# Estimates from a network trained on simulations for materials that may not exist

Calculations on an Al vacancy defect in tetragonal AlCa₂AgS₄ (I4̄2m) with ML-r2SCAN with HSE06 band edges (remark: further charges may be stable) yield a (+/0) CTL above the VBM of 0.97 eV.

With ML-DD-RSH-CAM, we obtain for La replacing Ba in orthorhombic Al₄BaO₇ (Pmn2₁) (remark: further charges may be stable) a (+/0) CTL above the VBM of 7.04 eV.

With ML-r2SCAN+rVV10 with HSE06 band edges, we obtain for a H interstitial defect in orthorhombic thallium(I) metavanadate (Pnma) (remark: further charges may be stable) a (+/0) CTL above the VBM of 2.20 eV.

Calculations on Co on S's site in Fe2SnGeS4 (Pmn21) with ML-DFT-HSE06 (remark: further charges may be stable) yield a (+/0) CTL above the VBM of 0.53 eV.

With ML-r2SCAN with HSE06 band edges, we obtain for a native N interstitial in trigonal Ga₃ScN₄ (P3m1) (remark: further charges may be stable) a (+/0) CTL above the VBM of 1.49 eV.

With ML-r2SCAN+rVV10 with HSE06 band edges, we obtain for a Li vacancy defect in monoclinic NpRh₂Li₃Se₆ (C2/m) (remark: further charges may be stable) a (+/0) CTL above the VBM of 0.20 eV.

Calculations on Mg replacing Cu in monoclinic CuLaTeS (P2₁/c) with ML-r2SCAN with HSE06 band edges (remark: further charges may be stable) yield a (+/0) CTL above the VBM of 1.05 eV.

Calculations on a S vacancy defect in monoclinic Cd₆TeS₅ (C2/m) with ML-DD-RSH-CAM (remark: further charges may be stable) yield a (+/0) CTL above the VBM of 1.12 eV.